Estimated by a model fitted to DFT

| compound | theory | remark | interface separation energy [J m⁻²] |
|---|---|---|---|
| Co(100) (Fm-3m)/TbZn(100) (Pm-3m) | ML-predicted r2SCAN+rVV10 | - | 3.98 |
| HoMg(100) (Pm-3m)/Ti3O(10-11) (P-31c) | ML-predicted r2SCAN+rVV10 | - | 2.91 |
| ScTe(10-10) (P6_3/mmc)/La2O2Te(101) (I4/mmm) | ML-predicted r2SCAN+rVV10 | this method failed a lab check: work of separation | 0.66 |
| VNi3(112) (I4/mmm)/SrMg2Bi2(10-11) (P-3m1) | ML-predicted r2SCAN+rVV10 | this method failed a lab check: work of separation | 1.88 |
| CaAgAs(10-10) (P-62m)/K2HgO2(110) (I4/mmm) | ML-predicted r2SCAN+rVV10 | - | 0.95 |
| Ni2In3(10-10) (P-3m1)/Hf3AlN(021) (Cmcm) | ML-predicted r2SCAN+rVV10 | - | 3.35 |
| AgAuF4(110) (I4/mcm)/CdSiAs2(110) (I-42d) | ML-predicted r2SCAN+rVV10 | - | 0.99 |
| Ta2Si(101) (I4/mcm)/Ti2GaN(0001) (P6_3/mmc) | ML-predicted r2SCAN+rVV10 | - | 4.39 |
| Nb5Se4(100) (I4/m)/LaSb(100) (Fm-3m) | ML-predicted r2SCAN+rVV10 | - | 0.37 |
| Ti5Te4(110) (I4/m)/ZrGe2(010) (Cmcm) | ML-predicted r2SCAN+rVV10 | - | 1.25 |
| TaAs(103) (I4_1md)/Al(110) (Fm-3m) | ML-predicted r2SCAN+rVV10 | - | 1.64 |
| Pbcn W2C(010) on I4/m Nb5Se4(110) | ML-predicted r2SCAN+rVV10 | - | 2.77 |
| Rh(111) (Fm-3m)/ZnSiO3(100) (C2/c) | ML-predicted r2SCAN+rVV10 | this method failed a lab check: work of separation | 1.37 |
| SrGa2Te4(110) (Cccm)/Mg2Si(111) (Fm-3m) | ML-predicted r2SCAN+rVV10 | - | 0.59 |
| ScB2(11-20) (P6/mmm)/Zr3Te(110) (I-4) | ML-predicted r2SCAN+rVV10 | - | 4.6 |
| CuAlSe2(110) (I-42d)/NiF2(100) (P4_2/mnm) | ML-predicted r2SCAN+rVV10 | - | 0.55 |